Output of a DFT surrogate for possibly hypothetical materials

hexagonal Fe (P63/mmc, No. 194), dilute Y impurity; ML-r²SCAN; E_sol relative to the pure solute element 1.94 eV
hexagonal Ag (P63/mmc, No. 194), dilute Mg impurity; ML-r²SCAN; E_sol relative to the pure solute element -0.48 eV
U (P63/mmc), dilute As solute; ML-r²SCAN; E_sol relative to the pure solute element -1.09 eV
fcc Ge, dilute Hf impurity; ML-r²SCAN; E_sol relative to the pure solute element 0.58 eV
Ca (P63/mmc), dilute P solute; ML-r²SCAN; E_sol relative to the pure solute element -2.06 eV
Rh (Fm-3m), dilute Ru solute; ML-r²SCAN; E_sol relative to the pure solute element 0.11 eV
hexagonal Pd (P6/mmm, No. 191), dilute Y impurity; ML-r²SCAN; E_sol relative to the pure solute element -3.40 eV
cubic Ru (P4132, No. 213), dilute Lu impurity; ML-r²SCAN; E_sol relative to the pure solute element 0.43 eV